Values estimated by a neural network for real and hypothetical materials (not first-principles results):

At the ML-r2SCAN level, K4FeTe3 (potassium iron telluride) [P-6m2, #187] (at 300 K) shows an isotopically pure lattice thermal conductivity of 0.82 W/(m K).